Machine-learning estimates, not calculations

Crystal; Theory; Remark; Work of separation [J/m²]
P4132 Nb3Al2C(100) on P63/mmc Be(10-10); ML-estimated r2SCAN+rVV10; -; 3.54
Cu(100) [Fm3̄m]/RbLaSe₂(112̄0) [R3̄m] stack; ML-estimated r2SCAN+rVV10; this method failed a lab check: work of separation; 1.05
Fm-3m Co2MnSn(110) on Cmcm CrB(111); ML-estimated r2SCAN+rVV10; -; 4.13
NbGa₃(101) [I4/mmm]/Ag(111) [Fm3̄m] stack; ML-estimated r2SCAN+rVV10; -; 2.35
P21/m MoTe2(001) on Pm-3m ErMg(110); ML-estimated r2SCAN+rVV10; -; 1.67
Rb₂PtC₂(112̄0) [P3̄m1]/ZnS(110) [F4̄3m] stack; ML-estimated r2SCAN+rVV10; -; 0.68
Pm-3m LaZn(110) on P6/mmm AlB2(0001); ML-estimated r2SCAN+rVV10; -; 3.16
I41/amd MoB(001) on P63/mmc PtSn(10-10); ML-estimated r2SCAN+rVV10; -; 1.95
Sc₂C(0001) [P3̄m1]/Bi₂O₂Te(101) [I4/mmm] stack; ML-estimated r2SCAN+rVV10; this method failed a lab check: work of separation; 3.61
WN(101̄0) [P6̄m2]/ThNi₂(0001) [P6/mmm] stack; ML-estimated r2SCAN+rVV10; -; 3.11
Ag(100) [Fm3̄m]/ZnWO₄(110) [P2/c] stack; ML-estimated r2SCAN+rVV10; this method failed a lab check: work of separation; 0.83
Pm-3m VTc(100) on Pnma FeB(110); ML-estimated r2SCAN+rVV10; -; 5.61
Th(110) [Fm3̄m]/Fe₃Al(111) [Fm3̄m] stack; ML-estimated r2SCAN+rVV10; -; 3.29
ThN(100) [Fm3̄m]/GdGaO₃(001) [Pnma] stack; ML-estimated r2SCAN+rVV10; this method failed a lab check: work of separation; 2.09
MoP(101̄1) [P6̄m2]/OsAs₂(010) [Pnnm] stack; ML-estimated r2SCAN+rVV10; this method failed a lab check: work of separation; 2.59
Ca₂Ga₂O₅(010) [Ima2]/TlF(100) [Pbcm] stack; ML-estimated r2SCAN+rVV10; -; 0.55
AlAs(100) [F4̄3m]/MgO(100) [Fm3̄m] stack; ML-estimated r2SCAN+rVV10; -; 0.94
Ba₂Nb₅O₉(001) [P4/mmm]/WSe₂(0001) [P6₃/mmc] stack; ML-estimated r2SCAN+rVV10; this method failed a lab check: work of separation; 0.91
Pnnm OsP2(101) on Fdd2 Ba3P4(110); ML-estimated r2SCAN+rVV10; -; 1.3
TiN(001)/Sr-terminated SrHfO₃(101); ML-estimated r2SCAN+rVV10; this method failed a lab check: a work of adhesion's change between two substrates; 1.05
Pm-3m ThRh3(100) on Fm-3m Al(100); ML-estimated r2SCAN+rVV10; -; 6.45
MgB₂(0001) [P6/mmm]/GeF₂(101) [P2₁2₁2₁] stack; ML-estimated r2SCAN+rVV10; this method failed a lab check: work of separation; 0.54
Pm-3m TbMg(110) on P42/mnm MgF2(110); ML-estimated r2SCAN+rVV10; this method failed a lab check: work of separation; 1.03
Cmcm BaPd(111) on Fm-3m Co(111); ML-estimated r2SCAN+rVV10; -; 2.08
LiPb(101̄1) [R3̄m]/WC(112̄0) [P6̄m2] stack; ML-estimated r2SCAN+rVV10; -; 2.34
HfC(100) [Fm3̄m]/La(111) [Fm3̄m] stack; ML-estimated r2SCAN+rVV10; -; 2.25
Mo(100) [Im3̄m]/CuAu(001) [P4/mmm] stack; ML-estimated r2SCAN+rVV10; -; 4.27
Nb(111) [Im3̄m]/GaAs(100) [F4̄3m] stack; ML-estimated r2SCAN+rVV10; this method failed a lab check: work of separation; 3.53
Fm-3m ScB12(100) on P4/mbm Hf3Ge2(100); ML-estimated r2SCAN+rVV10; -; 4.36
Ca₃SiO(100) [Pnma]/Ca₃GeO(121) [Imma] stack; ML-estimated r2SCAN+rVV10; -; 1.99
NiAl(110)/PtSi(111); ML-estimated r2SCAN+rVV10; this method has passed no lab check, and failed one on pairs that react; 2.84
P6/mmm AlB2(0001) on Fm-3m Rb2Se(111); ML-estimated r2SCAN+rVV10; this method failed a lab check: work of separation; 0.31